| Formula | Symmetry | Theory | Result |
|---|---|---|---|
| V12PtMg5O36 | P-1 | ML-r2SCAN | electronic dielectric constant 5.27 |
| Ba2SrS3 | Fddd | ML-r2SCAN | electronic dielectric constant 4.38 |
| Al2Mg2LiPO4 | P21 | ML-r2SCAN | high-frequency dielectric constant ε_∞ (r2SCAN) 3.33 |
| Ag3Ga2NaI2O12 | P-1 | ML-HSE06 | electronic dielectric constant 4.20 |